Estimates, from a fitted model

Table. ML-estimated volume per atom [Å³].
Ho$_2$Ti$_2$Se$_7$, 22.7
NaCrIO$_3$, 16.10
Ga2SnCl6O, 26.5
F$_4$Fe$_3$Na$_2$O$_{12}$P$_4$, 12.19
LiH$_4$I$_6$SO$_4$F$_9$, 17.41
TcGe, 14.51
C$_9$SeF$_5$, 13.19
Zn$_{12}$H$_3$TiO$_{12}$Ta$_4$, 12.92